Machine-learning estimates for known or invented materials.

At the ML-DFT-r2SCAN level, the (101) surface of HoPO4 (I41/amd) (from the bulk band edges) (remark: 4f levels left out) shows an IP of 5.75 eV.
At the ML-r²SCAN+rVV10 level, the (102) surface of C₁₀H₁₀O₂S₂ (P2₁) (from the bulk band edges) shows an IP of 5.60 eV.
According to ML-DFT-HSE06, the (001) surface of Sr₂SiSe₄ (P2₁/m) (from the bulk band edges) has an IP of 4.57 eV.
According to ML-DFT-r2SCAN, the (101) surface of Mg3NiSe8O20 (Imm2) (from the bulk band edges) has an IP of 6.39 eV.
According to ML-r²SCAN+rVV10, the (101) surface of Cs₃TaS₄ (cesium tantalum sulfide) (Pnma) (from the bulk band edges) has an IP of 4.89 eV.
At the ML-r²SCAN+rVV10 level, the (100) surface of WO₂(TaO₃)₂ (P2₁/c) (from the bulk band edges) shows an IP of 8.55 eV.
According to ML-DFT-r2SCAN, the (001) surface of Cu₂GaSiSe₂S₂ (C2) (from the bulk band edges) has an IP of 5.21 eV.
At the ML-DFT-r2SCAN level, the (102) surface of NaLaYSc₄AgO₁₀ (Pccm) (from the bulk band edges) shows an IP of 4.88 eV.
According to ML-DFT-HSE06, the (112̄0) surface of RaNiF₆ (radium nickel fluoride) (R3̄m) (from the bulk band edges) has an IP of 10.66 eV.
At the ML-r²SCAN+U level, the (001) surface of K₂V(H₂P₂O₇)₂·2H₂O (P1̄) (from the bulk band edges) shows an IP of 4.70 eV.
At the ML-DFT-HSE06 level, the (111) surface of Ba₃GeF₂ (Fddd) (from the bulk band edges) shows an IP of 2.16 eV.
According to ML-DFT-HSE06, the (010) surface of Na3Ca2AgO6 (Pc) (from the bulk band edges) has an IP of 5.22 eV.
According to ML-DFT-r2SCAN, the (001) surface of Na₂CrO₄ (disodium chromate) (P1̄) (from the bulk band edges) has an IP of 6.90 eV.
At the ML-DFT-HSE06 level, the (101) surface of Tl₂Ag₂TiTe₄ (thallium silver titanium telluride) (P4₂/mcm) (from the bulk band edges) shows an IP of 4.94 eV.
According to ML-DFT-r2SCAN, the (331) surface of Sr4As2Se (Fd-3m) (from the bulk band edges) has an IP of 3.49 eV.
According to ML-DFT-HSE06, the (110) surface of SrB₄O₇ (strontium tetraborate) (Pmn2₁) (from the bulk band edges) has an IP of 7.63 eV.
According to ML-DFT-HSE06, the (120) surface of CaSi(AsO₄)₂ (C2/m) (from the bulk band edges) has an IP of 9.16 eV.
According to ML-DFT-HSE06, the (110) surface of FrK₂PtO₂ (francium potassium platinum oxide) (Pnnm) (from the bulk band edges) has an IP of 2.65 eV.
At the ML-r²SCAN+rVV10 level, the (001) surface of Sn2P2Se6 (P21/c) (from the bulk band edges) shows an IP of 5.54 eV.
According to ML-DFT-r2SCAN, the (011̄2) surface of Ca₃Sb₂ (calcium antimonide) (R3̄c) (from the bulk band edges) has an IP of 4.04 eV.
According to ML-DFT-HSE06, the (010) surface of Ti₆H₁₀Cu₂N₂₀ (P2₁/c) (from the bulk band edges) has an IP of 5.29 eV.
At the ML-DFT-HSE06 level, the (001) surface of C7H11KO9S (P-1) (from the bulk band edges) shows an IP of 6.35 eV.
At the ML-DFT-r2SCAN level, the (111) surface of Gd₂RuO₅ (gadolinium ruthenium oxide) (Cmcm) (from the bulk band edges) shows an IP of 4.70 eV.
According to ML-DFT-HSE06, the (010) surface of Li₃MnO₄ (lithium manganate(V)) (Pmn2₁) (from the bulk band edges) has an IP of 6.61 eV.